Estimated by a model fitted to DFT

C2221 BaNb2O6(010) on Pnma Sr2Ge(001)
functional: estimated r²SCAN+rVV10
work of separation W_sep: 1.17 J/m²

Pnma Ni2Si(001) on P63/mmc Hf(0001)
functional: estimated r²SCAN+rVV10
work of separation W_sep: 4.86 J/m²